Approximate values from a learned model for known or invented materials (not simulated directly).

ML-DFT (r2SCAN) gives Ba5Al3C4 in P4/mbm a reflectance at a wavelength of 650 nm of 32 %.
ML-DFT (r2SCAN) gives TaMo₃Ir₈Rh₄ in P4₂/mcm a reflectance at a wavelength of 650 nm of 67 %.
ML-DFT (r2SCAN) predicts that Nb₇Al₈GaMo₃₅ in Imm2 has a reflectance at a wavelength of 650 nm of 60 %.
ML-DFT (r2SCAN) gives Mg3ZnAl3 in C2/m a reflectance at a wavelength of 650 nm of 76 %.
ML-DFT (r2SCAN) predicts that InSiSb₆Ir in C2/m has a reflectance at a wavelength of 650 nm of 58 %.
ML-DFT (r2SCAN) predicts that Y4TiRu5 in P4/mmm has a reflectance at a wavelength of 650 nm of 48 %.
ML-DFT (r2SCAN) predicts that Ta2As in P-31m has a reflectance at a wavelength of 650 nm of 55 %.
ML-DFT (r2SCAN) predicts that LaPdCuPt in R3m has a reflectance at a wavelength of 650 nm of 52 %.
ML-DFT (r2SCAN) predicts that Cd₃ZnGa₃ in C2/m has a reflectance at a wavelength of 650 nm of 79 %.
ML-DFT (r2SCAN) gives Zr₂As₅P₅ in I4/mmm a reflectance at a wavelength of 650 nm of 57 %.
ML-DFT (r2SCAN) gives MgPt₆Si in P4/mmm a reflectance at a wavelength of 650 nm of 58 %.
ML-DFT (r2SCAN) predicts that SrLaGa₂ in P4/mmm has a reflectance at a wavelength of 650 nm of 62 %.
ML-DFT (r2SCAN) predicts that Mg₄Nb₂Bi in Cmcm has a reflectance at a wavelength of 650 nm of 54 %.
ML-DFT (r2SCAN) gives Ca₂Ag₄NiB₄ in Fmmm a reflectance at a wavelength of 650 nm of 56 %.
ML-DFT (r2SCAN) gives HfCrCo4 in F-43m a reflectance at a wavelength of 650 nm of 61 %.
ML-DFT (r2SCAN) gives Y₃Ni₄Pt₂ in P3̄m1 a reflectance at a wavelength of 650 nm of 59 %.
ML-DFT (r2SCAN) gives Y₃Ag₃In₈ in Immm a reflectance at a wavelength of 650 nm of 61 %.
ML-DFT (r2SCAN) predicts that La₂ScPt₄Al₃ in P4̄m2 has a reflectance at a wavelength of 650 nm of 55 %.
ML-DFT (r2SCAN) gives SrBa2Pd4Ga2 in C2/m a reflectance at a wavelength of 650 nm of 54 %.
ML-DFT (r2SCAN) predicts that Ca₃Ni₂ in P3̄m1 has a reflectance at a wavelength of 650 nm of 55 %.
ML-DFT (r2SCAN) gives LiSr₃Re₂O₉ in P6₃/mmc a reflectance at a wavelength of 650 nm of 12 %.
ML-DFT (r2SCAN) gives HfCo₂Zn₂ in I4/mmm a reflectance at a wavelength of 650 nm of 57 %.
ML-DFT (r2SCAN) gives Ca₄InAu₂ in R3̄m a reflectance at a wavelength of 650 nm of 70 %.
ML-DFT (r2SCAN) predicts that Sr4Ti2Si5Ir10Pd in P-1 has a reflectance at a wavelength of 650 nm of 51 %.